Estimated by a model fitted to DFT

- Si (Fd-3m), Br_int in charge state -1, diamond-cubic: ML-estimated HSE06 diffusion barrier 1.13 eV
- rutile GeO2, one Ga atom in place of a host Ge atom immediately neighbouring Ta occupying one Ge site: ML-estimated HSE06 charge-neutral pair binding energy 4.01 eV
- α-quartz SiO2 (P3221), Hf_Si substitutional defect and the B_Si substitutional defect side by side: ML-HSE06 (remark: shallow levels aren't counted) thermodynamic 0/-1 level above the valence band 2.1 eV
- cubic BAs (F-43m), complex of Ta occupying one B site and one Si atom in place of a host B atom at nearest-neighbour separation: ML-estimated HSE06 energy gain upon Si_B(+1) + Ta_B(+1) → Si_B–Ta_B(+2) -0.29 eV
- bixbyite In2O3 (Ia-3), single K atom replacing In adjacent to an extra F atom between lattice sites: ML-estimated HSE06 pair binding energy at total charge -2 0.76 eV
- A-La2O3, substitutional S on the O site immediately neighbouring F on the O sublattice: ML-HSE06 (remark: shallow levels aren't counted) ε(+5/+3) above the valence band maximum 1.3 eV
- litharge-type SnO, mobile interstitial Br carrying total charge +3: ML-estimated HSE06 energy barrier for diffusion (excluding formation) 1.3 eV
- 4H-SiC, Cl_C-Sb_C complex: ML-predicted HSE06 binding energy of the complex formed via Cl_C(-1) + Sb_C(+1) → Cl_C–Sb_C(0) 0.4 eV
- YOF (R-3m), Ar_i(0), rhombohedral: ML-estimated r2SCAN activation energy for migration 1.46 eV
- polar orthorhombic HfO2, vacancy of O next to interstitial Cr: ML-predicted HSE06 (remark: shallow levels aren't counted) E(+6/+5) − E_VBM 0.96 eV
- HfSiO4 (I41/amd), C on O's site next to Ga on Hf's site: ML-predicted HSE06 binding energy (positive if they attract) (Fermi level at the conduction band's bottom) -1.42 eV
- BN (F-43m), Ag on B's site next to interstitial H: ML-predicted HSE06 energy released by the reaction Ag_B(-1) + H_i(+1) → Ag_B–H_i(0) 2.49 eV
- Sc2O3 (Ia-3), Ni_Sc with a neighbouring V_Sc carrying total charge -2, bixbyite: ML-predicted HSE06 rate-limiting migration barrier 2.46 eV
- rhombohedral LaAlO3, diffusing Ca interstitials in the +2 charge state: surrogate HSE06 activation energy for migration 1.42 eV
- zinc-blende GaAs (F-43m), Al_Ga-Sn_Ga pair: estimated HSE06 E_B (neutral) -0.01 eV
- wurtzite GaN, Br on N's site next to Mg on Ga's site: surrogate HSE06 binding energy (positive if they attract) (between neutral defects) 3.87 eV